These calculated values have been blurred a little, so none is exact

[approximate HSE06] monoclinic Ga2O3, Fe–Ca complex (Fe_Ga–Ca_Ga): binding energy (positive if bound) for (Ca_Ga-Fe_Ga)⁻¹ formed from Ca_Ga⁻¹ + Fe_Ga⁰ = -0.44 eV
[approximate HSE06] alpha-quartz SiO2 (P3221), As on Si's site next to P on Si's site: binding energy (positive if bound) for (As_Si-P_Si)⁺² formed from As_Si⁺¹ + P_Si⁺¹ = -1.39 eV